Surrogate-model predictions

Compound; System; Method; Remark; Location of ε(-2/-4) above the valence band edge [eV]
monoclinic HfO2; complex of Cu at an interstitial site and Ag on the Hf sublattice at nearest-neighbour separation; ML-estimated HSE06; shallow levels aren't counted; 5.48